## Sm₉Bi₃Sb₈As₄ (Pmma, #51)
ML-r²SCAN+rVV10 results
direction-averaged coefficient of linear thermal expansion (CLTE) at room temperature: 11.6 10⁻⁶/K

## Li₂Mg₃SnP₄ (I4̄2m, #121)
ML-r²SCAN+rVV10 results
direction-averaged coefficient of linear thermal expansion (CLTE) at room temperature: 10.0 10⁻⁶/K